Estimates for ideal, clean interfaces

With ML-r2SCAN+rVV10, we obtain for Ru(0001) (P6₃/mmc) on top of Si(110) (Fd3̄m) (remark: this method failed a lab check: work of separation) a work of separation (WoS) of 4.27 J m⁻².
With ML-r2SCAN+rVV10, we obtain for Ta₂C(011̄1) (P3̄m1) on top of Pr(0001) (P6₃/mmc) a work of separation (WoS) of 2.71 J m⁻².
With ML-r2SCAN+rVV10, we obtain for ZnSiO₃(100) (C2/c) on top of PrAlO₃(0001) (R3̄c) a work of separation (WoS) of 1.84 J m⁻².
Calculations on Im-3m Cr(100) on Pm-3n V3Sb(110) with ML-r2SCAN+rVV10 yield a work of separation (WoS) of 4.2 J m⁻².